However they are worded, all statements below give machine-learned estimates of the named method's results, not calculations or measurements. Some random noise has been added.

If ML-HSE06 is used for a defect pair in zinc-blende ZnTe with interstitial F next to one Li atom in place of a host Zn atom, the resulting defect-pair binding energy (all species neutral, positive for attraction) is 0.8 eV.
For the binding energy for one S atom in place of a host O atom next to Mg substituting for N in Si2N2O (remark: all defects neutral), the ML-HSE06 value is 0.5 eV.
We consider silicon with Br on a host lattice site sitting right next to Ba at a site normally held by Si, for which the ML-HSE06 neutral-state binding energy is about 2.88 eV.
For the segregation energy of an interface between Pb and Si(110) containing Ge occupying one Si site (remark: an idealized interface), ML-r2SCAN yields 0.0 eV.
Property: segregation energy (minimum dopant energy over interface sites minus its energy within the semiconductor); system: Na at an interstitial site placed at the ScPd3-on-Si(111) interface (remark: an idealized interface); ML-r2SCAN value: about -2.8 eV.
The value we adopt for the ML-HSE06 defect-pair binding energy (all species neutral, positive for attraction) of a single Cu vacancy immediately neighbouring As substituting for Cu in cuprite Cu2O is about 2.09 eV.
Estimated binding energy (energy released when two neutral defects form a neutral pair) for a defect pair in bulk 2H-WS2 with Si on the W sublattice next to the N_S substitutional defect (ML-HSE06): 0.5 eV.
At the ML-HSE06 level, the binding energy of the added interstitial for Cr at an interstitial site attached to a monovacancy with three Mg substituted in its first shell in silicon (remark: all defects neutral) is about 1.7 eV.
The ML-r2SCAN functional places the solute segregation energy (energy with the dopant at its preferred interface site less that with it in the semiconductor) for the Si-on-Ge substitution at the boundary between Ge(001) and a film of amorphous SiO2 (remark: an idealized interface; a learned potential made the glass) at -1.8 eV.
In ML-r2SCAN, the separation energy per unit area (after relaxation, impurity kept on the side that minimizes the energy) associated with Au(111)/Si-ended X1 oxyorthosilicate-type La2SiO5(010) with 1.0e15 atoms/cm² of Cl between film and substrate (remark: not checked against measurements) is about 0.3 J/m2.
Turning to an overlayer of W(110) on Pd2Si(10-11) (Fe2P structure) with S at a dose of 2.3e14 cm^-2 at the buried interface (remark: not checked against measurements), the ML-r2SCAN work of separation after relaxation amounts to 2.19 J/m².
Density functional theory with ML-r2SCAN+rVV10 puts the relaxed work of adhesion for Ag(111) bonded to Hf-ended aluminium diboride-type HfB2(0001) with S at 10.1 atoms per nm² in between (remark: this method has passed no lab check, and failed one on pairs that react) at 0.9 J/m2.
We report the ML-r2SCAN+rVV10 relaxed separation energy per unit area for RuAl(110)/MoC(10-10) (tungsten carbide structure) with an amount of Ti equivalent to 0.17 ML between film and substrate (remark: this method has passed no lab check, and failed one on pairs that react) as about 3.3 J/m².
Modelling the nearest-neighbour configuration of an interstitial Cu atom and S at a site normally held by O in wurtzite ZnO (remark: all defects neutral) with ML-HSE06, one finds that the binding energy is about -0.11 eV.
The value we adopt for the ML-r2SCAN+rVV10 interfacial work of separation (both surfaces relaxed, impurity retained by the one that binds it more strongly) of Pb(001) bonded to Sn-ended 211 MAX-type Zr2SnC(0001) with a sheet density of 4.4e14 Zr atoms per cm² in between (remark: this method has passed no lab check, and failed one on pairs that react) is 2.2 J/m2.
